According to ML-r2SCAN+rVV10, the (001) face of Al2GaLi3As2Te2Br2 [P-4m2, #115] (from the bulk band edges) has an ionization energy of 5.26 eV.
According to ML-DFT-HSE06, the (10-12) surface of LiNd3GeO7 [P63] (from the bulk band edges) (remark: 4f levels left out) has an ionization energy of 6.08 eV.